Surrogate-model predictions

According to surrogate HSE06, F on O's site next to interstitial Co in monoclinic HfO2 [P21/c] has a binding energy (positive if they attract) (between neutral defects) of 0.98 eV. According to ML-estimated HSE06, the complex formed by an O interstitial and a Zn-on-Hf substitution in ordered Hf0.5Zr0.5O2 [Pc, #7] (an ordered alloy) has a binding energy (positive if they attract) (Zn_Hf(-2) + O_i(0) → Zn_Hf–O_i(-2)) of 0.55 eV. At the estimated HSE06 level, the complex formed by Ni at an interstitial site and a S-on-N substitution in hexagonal gallium nitride shows a binding energy (positive if they attract) (Fermi level at the conduction band's bottom) of 0.05 eV. At the ML-HSE06 level, B on Si's site next to Pt on C's site in 4H-SiC [P63mc] shows a binding energy (positive if they attract) (B_Si(-1) + Pt_C(+2) → B_Si–Pt_C(+1)) of 2.77 eV. According to estimated HSE06, Ga on C's site next to a vacancy of C in C [Fd-3m] has a binding energy (positive if they attract) (Ga_C(-1) + v_C(-1) → Ga_C–v_C(-2)) of 5.99 eV. According to ML-predicted HSE06, Sn on Zn's site next to Ta on Zn's site in wurtzite ZnO [P63mc] has a binding energy (positive if they attract) (Sn_Zn(+1) + Ta_Zn(+1) + e⁻ → Sn_Zn–Ta_Zn(+1)) of 0.22 eV. According to ML-estimated HSE06, the complex formed by Fe at an interstitial site and an As-on-O substitution in bixbyite indium oxide [Ia-3, #206] has a binding energy (positive if they attract) (As_O(0) + Fe_i(+1) → As_O–Fe_i(+1)) of 1.3 eV. According to ML-HSE06, the complex formed by a Mn-on-Al substitution and a C-on-O substitution in α-alumina [R-3c, #167] has a binding energy (positive if they attract) (C_O(+2) + Mn_Al(0) → C_O–Mn_Al(+2)) of 2.13 eV. At the surrogate HSE06 level, Ge on Si's site next to interstitial Cr in alpha-quartz SiO2 [P3221] shows a binding energy (positive if they attract) (Ge_Si(0) + Cr_i(+2) → Ge_Si–Cr_i(+2)) of 0.11 eV. According to ML-predicted HSE06, Zn on Ga's site next to interstitial N in β-Ga2O3 [C2/m] has a binding energy (positive if they attract) (Zn_Ga(0) + N_i(+2) → Zn_Ga–N_i(+2)) of 0.8 eV. At the surrogate HSE06 level, the complex formed by Cu at an interstitial site and a Te-on-O substitution in anatase (titanium dioxide) shows a binding energy (positive if they attract) (Te_O(+4) + Cu_i(+2) → Te_O–Cu_i(+6)) of -0.68 eV. At the ML-estimated HSE06 level, the complex formed by Mn at an interstitial site and a Sc-on-Al substitution in wurtzite aluminum nitride shows a binding energy (positive if they attract) (Sc_Al(0) + Mn_i(+3) → Sc_Al–Mn_i(+3)) of 0.23 eV. According to ML-predicted HSE06, the complex formed by a substitutional Zn dopant and a substitutional In dopant in diamond cubic silicon [Fd-3m, #227] has a binding energy (positive if they attract) (between neutral defects) of 1.47 eV. According to surrogate HSE06, the complex formed by a S-on-O substitution and a F-on-O substitution in rock-salt magnesium oxide has a binding energy (positive if they attract) (F_O(+1) + S_O(0) → F_O–S_O(+1)) of 0.15 eV.